1. 4H-SiC(000-1) with a MoN overlayer: ML-r2SCAN with HSE06 band edges (remark: this method failed a lab check) n-SBH 1.56 eV
2. TiAl3 on Si(001): ML-r2SCAN with HSE06 band edges (remark: this method failed a lab check) n-SBH 0.30 eV
3. 6H-SiC(0001) with a Ta5B6 overlayer: ML-r2SCAN with HSE06 band edges (remark: this method failed a lab check) n-SBH 0.79 eV
4. GaN(000-1) with a ScAs overlayer: ML-r2SCAN with HSE06 band edges (remark: this method failed a lab check) n-SBH 0.48 eV
5. InAlAs2(001) with a ScCo overlayer: ML-r2SCAN with HSE06 band edges (remark: this method failed a lab check) n-SBH 0.29 eV
6. c-BN(110) with an YNi3 overlayer: ML-r2SCAN with HSE06 band edges (remark: this method failed a lab check) n-SBH 2.55 eV
7. Sc on 6H-SiC(000-1): ML-r2SCAN with HSE06 band edges (remark: this method failed a lab check) n-SBH 0.82 eV
8. 6H-SiC(000-1) with a NbZn3 overlayer: ML-r2SCAN with HSE06 band edges (remark: this method failed a lab check) n-SBH 1.62 eV
9. c-BN(001) with a NiSi overlayer: ML-r2SCAN with HSE06 band edges (remark: this method failed a lab check) n-SBH 3.03 eV
10. AlN(000-1) with a V2Ga5 overlayer: ML-r2SCAN with HSE06 band edges (remark: this method failed a lab check) n-SBH 2.18 eV
11. diamond(001) with a LaPt5 overlayer: ML-r2SCAN with HSE06 band edges (remark: this method failed a lab check) n-SBH 4.32 eV
12. TaPd2 on ZnO(000-1): ML-r2SCAN with HSE06 band edges (remark: this method failed a lab check) n-SBH 0.37 eV
13. H-terminated diamond(110) with a SnP3 overlayer: ML-r2SCAN with HSE06 band edges (remark: this method failed a lab check) n-SBH 4.91 eV
14. ZnS(001) with a Zr3Au overlayer: ML-r2SCAN with HSE06 band edges (remark: this method failed a lab check) n-SBH 0.93 eV
15. Ge(001) with a NiGa overlayer: ML-r2SCAN with HSE06 band edges (remark: this method failed a lab check) n-SBH 0.58 eV
16. AlGaN2(000-1) with a Nb3Ir overlayer: ML-r2SCAN with HSE06 band edges (remark: this method failed a lab check) n-SBH 1.80 eV
17. O-terminated diamond(111) with a PdCoO2 overlayer: ML-r2SCAN with HSE06 band edges (remark: this method failed a lab check) n-SBH 3.73 eV
18. AuSn on Si(111), with segregated Ir: ML-r2SCAN with HSE06 band edges (remark: this method failed a lab check) n-SBH 0.67 eV
19. SiGe(001) with a Re2P overlayer: ML-r2SCAN with HSE06 band edges (remark: this method failed a lab check) n-SBH 0.70 eV
20. InP(001) with a CuS overlayer: ML-r2SCAN with HSE06 band edges (remark: this method failed a lab check) n-SBH 0.37 eV
21. RhSn2 on Ga2AsSb(001): ML-r2SCAN with HSE06 band edges (remark: this method failed a lab check) n-SBH 0.18 eV
22. Si(001) with a TiSb overlayer, with Ga segregated at the interface: ML-r2SCAN with HSE06 band edges (remark: this method failed a lab check) n-SBH 0.35 eV
23. AlN(000-1) with an Ir overlayer: ML-r2SCAN with HSE06 band edges (remark: this method failed a lab check) n-SBH 3.06 eV
24. InP(001) with a PdSn4 overlayer: ML-r2SCAN with HSE06 band edges (remark: this method failed a lab check) n-SBH 0.38 eV
25. SiGe(110) with a PdTe overlayer: ML-r2SCAN with HSE06 band edges (remark: this method failed a lab check) n-SBH 0.80 eV
26. Si(111) with a TiAl3 overlayer, with Au segregated at the interface: ML-r2SCAN with HSE06 band edges (remark: this method failed a lab check) n-SBH 0.52 eV
27. ZnTe(001) with a ScPd2Ga overlayer: ML-r2SCAN with HSE06 band edges (remark: this method failed a lab check) n-SBH 0.91 eV
28. GaN(000-1) with a Zr5Pb3 overlayer: ML-r2SCAN with HSE06 band edges (remark: this method failed a lab check) n-SBH 0.60 eV
29. Pd on ZnO(000-1): ML-r2SCAN with HSE06 band edges (remark: this method failed a lab check) n-SBH 0.64 eV
30. 3C-SiC(001) with a Zr2Cu overlayer: ML-r2SCAN with HSE06 band edges (remark: this method failed a lab check) n-SBH 0.27 eV
31. ScB2 on Si(111), with segregated P: ML-r2SCAN with HSE06 band edges (remark: this method failed a lab check) n-SBH 0.33 eV
32. ZnO(10-10) with a PdSn4 overlayer: ML-r2SCAN with HSE06 band edges (remark: this method failed a lab check) n-SBH -0.06 eV